Estimates for ideal, clean interfaces

| Compound | Theory | Remark | Work of separation [J/m²] |
|---|---|---|---|
| Y2C3 (110) on top of PbS (110) | surrogate r2SCAN+rVV10 | this method failed a lab check: work of separation | 1.9 |
| TmAu (100) on top of cubic GeTe (100) | surrogate r2SCAN+rVV10 | this method failed a lab check: work of separation | 2.2 |
| AgBr (111) on top of cubic CdS (111)A | surrogate r2SCAN+rVV10 | - | 0.9 |
| Mo (100) on top of Cu2HgSiTe4 (103) | surrogate r2SCAN+rVV10 | this method failed a lab check: work of separation | 3.3 |
| Ti (0001) on top of InGaSb2 (100) [zincblende (110)] | surrogate r2SCAN+rVV10 | this method failed a lab check: work of separation | 2.4 |
| Fm-3m HfN(100) on Fd-3m Pd13Te3(100) | surrogate r2SCAN+rVV10 | - | 3.2 |
| Pm-3m YAg(100) on Fm-3m KF(100) | surrogate r2SCAN+rVV10 | this method failed a lab check: work of separation | 0.9 |
| YPt3 (110) on top of V8N (110) | surrogate r2SCAN+rVV10 | - | 5.7 |
| Ta3AlC2 (0001) on top of BaO (100) | surrogate r2SCAN+rVV10 | this method failed a lab check: work of separation | 1.2 |
| trigonal La2O3 (0001) on top of B6O (10-11) | surrogate r2SCAN+rVV10 | - | 2.7 |
| NbO (110) on top of AgLaOS (001) | surrogate r2SCAN+rVV10 | this method failed a lab check: work of separation | 2 |
| Pb2OClF (111) on top of LiBr (110) | surrogate r2SCAN+rVV10 | - | 0.5 |
| Zr2Se (010) on top of Sr (10-10) | surrogate r2SCAN+rVV10 | - | 1.5 |
| CoGe2 (110) on top of SrF2 (110) | surrogate r2SCAN+rVV10 | this method failed a lab check: work of separation | 0.5 |
| Fm-3m ScN(100) on P41212 SiO2(001) | surrogate r2SCAN+rVV10 | - | 1.9 |
| Pnma IrSi(101) on I41/amd Sn(100) | surrogate r2SCAN+rVV10 | - | 1.8 |
| P4/mmm Ba2Nb5O9(001) on Fm-3m HoS(100) | surrogate r2SCAN+rVV10 | - | 1.6 |
| Ti3Al (0001) on top of V3Ge (111) | surrogate r2SCAN+rVV10 | - | 4 |
| scheelite-type PbWO4 (001) covered by Ti (0001) | surrogate r2SCAN+rVV10 | this method failed a lab check: a work of adhesion's change between two substrates | 3.1 |
| berlinite-type GaPO4 (01−12) covered by Ce (001) | surrogate r2SCAN+rVV10 | this method failed a lab check: a work of adhesion's change between two substrates | 2.3 |
| MnPt (110) on top of PtTe2 (0001) | surrogate r2SCAN+rVV10 | - | 1.6 |
| Au (110) on top of BaWO4 (001) | surrogate r2SCAN+rVV10 | this method failed a lab check: work of separation | 0.6 |
| monoclinic Ga2O3 (100) on top of SrTe (100) | surrogate r2SCAN+rVV10 | - | 0.5 |
| Cmcm ScGe(111) on Fm-3m RbI(110) | surrogate r2SCAN+rVV10 | this method failed a lab check: work of separation | 0.4 |
| I4/mmm Ba2ZnN2(101) on P63/mmc CaIn2P2(0001) | surrogate r2SCAN+rVV10 | - | 1 |
| WC (10-11) on top of BaAg2 (011) | surrogate r2SCAN+rVV10 | - | 1.8 |
| Fm-3m VN(100) on I4/m Ga2Te5(121) | surrogate r2SCAN+rVV10 | this method failed a lab check: work of separation | 0.8 |
| Lu2Ti2O7 (110) on top of SrY2O4 (001) | surrogate r2SCAN+rVV10 | - | 1.5 |
| Hf2Te (001) on top of Re (0001) | surrogate r2SCAN+rVV10 | - | 2.5 |
| P63/mmc PdTe(10-10) on Fm-3m ThP(100) | surrogate r2SCAN+rVV10 | - | 1.1 |
| MoSi-terminated A15-type Mo3Si (001) covered by Sr (111) | surrogate r2SCAN+rVV10 | this method has passed no lab check, and failed one on pairs that react | 2 |
| LiF (100) on top of cubic CsPbBr3 (110) | surrogate r2SCAN+rVV10 | - | 0.2 |